ML-r2SCAN+rVV10 predicts that FrGaO2 (space group C2/c) has a hole mass of 5.4 m_e.
ML-r2SCAN+U predicts that K4Mn2CrF11 (space group Pm) has a hole mass of 10.0 m_e.